Rough figures, taken from calculations and perturbed at random

approximate HSE06 gives an oxygen vacancy adjacent to a magnesium substitutional on aluminum in theta-Al2O3 in C2/m, No. 12 a pairing energy for neutral pair from neutral constituents (> 0 is attractive) of 3.42 eV. approximate HSE06 gives a strontium substitutional on hafnium adjacent to a lanthanum substitutional on hafnium in monoclinic HfO2 (remark: the host may rearrange around La_Hf–Sr_Hf(0); the host may rearrange around Sr_Hf(0)) a pairing energy for La(Hf)^0 + Sr(Hf)^0 → (La(Hf)–Sr(Hf))^0 (> 0 is attractive) of 0.87 eV.